Approximate values: calculated results with some random noise added.

We consider silicon hopping between interstitial positions in Al₂O₃ (aluminium oxide) (#12, θ-phase, q = +4) (remark: In r2SCAN a form with the displaced host atom further from the guest, or the host further rearranged, lies up to 0.2 eV below the lowest compact form), for which the approximate r2SCAN meta-GGA diffusion barrier in the (1 0 0) plane (upper limit) is about 2.5 eV.
Note that the approximate r2SCAN meta-GGA three-dimensional diffusion barrier (upper limit) for magnesium hopping between interstitial positions in BeO (beryllium monoxide) (#186, wurtzite, q = +2) (remark: In r2SCAN a form with the displaced host atom further from the guest, or the host further rearranged, lies up to 0.2 eV below the lowest compact form) is 1.00 eV.
Going by approximate r2SCAN meta-GGA, the diffusion barrier in the (1 0 0) plane (upper limit) for Zn migration by the interstitial mechanism in Al2O3 (C2/m, θ-phase, charge 0) should be 2.33 eV.
The approximate r2SCAN meta-GGA three-dimensional diffusion barrier (upper limit) for hydrogen hopping between interstitial positions in MoS₂ (molybdenum(IV) sulfide) (#194, bulk 2H, q = +1) is 1.04 eV.
For aluminum hopping between interstitial positions in GeO₂ (germanium oxide) (#136, rutile, q = +3), we find the approximate r2SCAN meta-GGA three-dimensional diffusion barrier (upper limit) to be 1.5 eV.
For the three-dimensional diffusion barrier (upper limit) for Vac_{O}-mediated S_{O} diffusion in Ga₂O₃ (gallia) (#12, β-phase, q = 0), the approximate r2SCAN meta-GGA value is about 4.1 eV.
System: silicon hopping between interstitial positions in BeO (beryllium monoxide) (#186, wurtzite, q = +4) (remark: In r2SCAN another form that isn't compact lies up to 0.5 eV below the one that the barrier counts from); functional: approximate r2SCAN meta-GGA; three-dimensional diffusion barrier (upper limit): about 2.46 eV.
Within approximate r2SCAN meta-GGA, the three-dimensional diffusion barrier (upper limit) for Vac_{Si}-mediated P_{Si} diffusion in TiSi₂ (titanium disilicide) (#70, C54) comes to about 0.81 eV.
For the three-dimensional diffusion barrier (upper limit) for bromine hopping between interstitial positions in HfSiO₄ (hafnium(IV) silicate) (#141, zircon-type, q = -1) (remark: In r2SCAN a form with the displaced host atom further from the guest, or the host further rearranged, lies up to 1.1 eV below the lowest compact form), the approximate r2SCAN meta-GGA value is about 1.23 eV.
We report the approximate r2SCAN meta-GGA three-dimensional diffusion barrier (upper limit) for tungsten hopping between interstitial positions in HfSiO₄ (hafnium(IV) silicate) (#141, zircon-type, q = +2, unpaired electrons: 2) as 3.0 eV.
For reference, the approximate r2SCAN meta-GGA diffusion barrier in the (1 0 0) plane (upper limit) for Vac_{Al}-mediated Be_{Al} diffusion in Al₂O₃ (aluminium oxide) (#12, θ-phase, q = -4) (remark: The guest and the vacancy have formal charges of one sign, so they may repel, and be kept together only by the definition) is 2.81 eV.
Density functional theory with approximate r2SCAN meta-GGA puts the three-dimensional diffusion barrier (upper limit) for cobalt hopping between interstitial positions in SiC (carborundum) (#186, 4H, q = +1, unpaired electrons: 2) at 2.3 eV.
The approximate r2SCAN meta-GGA number for the diffusion barrier in the (0 1 0) plane (upper limit) of helium hopping between interstitial positions in HfO₂ (hafnium dioxide) (#29, polar orthorhombic, q = 0) is 1.20 eV.
The entry for magnesium hopping between interstitial positions in HfSiO₄ (hafnium(IV) silicate) (#141, zircon-type, q = +2) records the approximate r2SCAN meta-GGA three-dimensional diffusion barrier (upper limit) as 2.4 eV.
In the case of Sb migration by the interstitial mechanism in HfSiO4 (I41/amd, zircon-type, charge -1), the three-dimensional diffusion barrier (upper limit) from approximate r2SCAN meta-GGA is 0.8 eV.
Note that the approximate r2SCAN meta-GGA three-dimensional diffusion barrier (upper limit) for gallium hopping between interstitial positions in AlN (aluminium nitride) (q = +3) is about 2.09 eV.
Approximate r2SCAN meta-GGA puts the three-dimensional diffusion barrier (upper limit) for aluminum hopping between interstitial positions in Ga₂O₃ (gallia) (#12, β-phase, q = +3) at about 1.47 eV.
